| crystal | space group | system | functional | remark | result |
|---|---|---|---|---|---|
| MnInN₂ | I-42d | - | ML-DFT (r2SCAN) | - | E_form -0.2 eV atom⁻¹ |
| GdAuSn | I4/mmm | (105) surface | ML-DFT (r2SCAN) | - | work function φ 3.9 eV |
| In₀.₂₅Ga₀.₇₅As₀.₁₈₇₅P₀.₈₁₂₅/Ga₀.₉₃₇₅In₀.₀₆₂₅As heterojunction, (001) orientation, at the in-plane lattice constant of In₀.₃₇₅Ga₀.₆₂₅P | - | - | ML-HSE06 + spin-orbit coupling | this method failed a lab check | E_c(second layer) - E_c(first layer) -0.3 eV |
| amorphous Mo83Hf17 oxide | - | - | ML-r²SCAN with HSE06's shift | a learned potential made the glass; this method failed a lab check | predicted Tauc band gap 4.0 eV |